hexagonal ZnO (10-10)/tetragonal HgI2 (001) heterointerface / ML-r2SCAN+rVV10 with HSE06 band edges / band offset VBM(ZnO) − VBM(HgI2) -0.18 eV
hexagonal BeO (10-10)/trigonal CaMg2Bi2 (0001) heterointerface / ML-r2SCAN+rVV10 with HSE06 band edges / band offset VBM(BeO) − VBM(CaMg2Bi2) -5.86 eV
tetragonal BaSrTi2O6 (100) [perovskite (110)]/cubic PbSe (111) heterointerface / ML-r2SCAN+rVV10 with HSE06 band edges / band offset VBM(BaSrTi2O6) − VBM(PbSe) -3.05 eV
R-3m RbErO2(0001) on Cmcm KCuO2(010) / ML-r2SCAN+rVV10 with HSE06 band edges (remark: 4f levels left out) / band offset VBM(RbErO2) − VBM(KCuO2) 1.05 eV
tetragonal LaOF (100)/orthorhombic CaZrO3 (100) heterointerface / ML-r2SCAN+rVV10 with HSE06 band edges / band offset VBM(LaOF) − VBM(CaZrO3) 0.35 eV
c-BN (100)/tetragonal BaTiO3 (110) heterointerface / ML-r2SCAN+rVV10 with HSE06 band edges / band offset VBM(BN) − VBM(BaTiO3) 1.78 eV
Immm Sr2PdO3(001) on I-42m Cu2ZnGeSe4(001) / ML-r2SCAN+rVV10 with HSE06 band edges / band offset VBM(Sr2PdO3) − VBM(Cu2ZnGeSe4) -0.63 eV
cubic AlAs (110)/PuBr3-type DyCl3 (001) heterointerface / ML-r2SCAN+rVV10 with HSE06 band edges (remark: 4f levels left out) / band offset VBM(AlAs) − VBM(DyCl3) 3.11 eV
hexagonal GaN (11-20)/tetragonal WO3 (001) heterointerface / ML-r2SCAN+rVV10 with HSE06 band edges / band offset VBM(GaN) − VBM(WO3) 1.60 eV
tetragonal ZrO2 (001)/cubic GeTe (100) heterointerface / ML-r2SCAN+rVV10 with HSE06 band edges / band offset VBM(ZrO2) − VBM(GeTe) -4.60 eV
Cm InGa3N4(010) [wurtzite (11-20)] on P63/mmc MoSe2(0001), fit 2 / ML-r2SCAN+rVV10 with HSE06 band edges / band offset VBM(InGa3N4) − VBM(MoSe2) -0.50 eV
tetragonal Pb2ZrTiO6 (100) [perovskite (110)]/rhombohedral KHoS2 (0001) heterointerface, fit 2 / ML-r2SCAN+rVV10 with HSE06 band edges (remark: 4f levels left out) / band offset VBM(Pb2ZrTiO6) − VBM(KHoS2) -2.23 eV
C2/c Y2SiO5(20-1) on P-3m1 Ba5Nb4O15(0001) / ML-r2SCAN+rVV10 with HSE06 band edges / band offset VBM(Y2SiO5) − VBM(Ba5Nb4O15) 0.23 eV
PbFCl-type NdOCl (001)/hexagonal CdSe (10-10) heterointerface / ML-r2SCAN+rVV10 with HSE06 band edges (remark: 4f levels left out) / band offset VBM(NdOCl) − VBM(CdSe) -1.82 eV
monoclinic Bi2Se3O10 (110)/tetragonal AgAlSe2 (103) heterointerface / ML-r2SCAN+rVV10 with HSE06 band edges / band offset VBM(Bi2Se3O10) − VBM(AgAlSe2) -2.35 eV
cubic SrCl2 (110)/orthorhombic Ag3PS4 (100) heterointerface, fit 2 / ML-r2SCAN+rVV10 with HSE06 band edges / band offset VBM(SrCl2) − VBM(Ag3PS4) -1.97 eV